A fitted model's guesses for known or invented materials:

Q: What does ML-r2SCAN with HSE06 band edges give for MoPt₂Si₃ on Ge(111) (remark: this method failed a lab check)?
A: The barrier height ΦBn is 0.7 eV.

Q: What does ML-r2SCAN+U and HSE06 give for tetragonal U₃Na₂O₈ in P4bm?
A: The low-frequency dielectric constant is 17.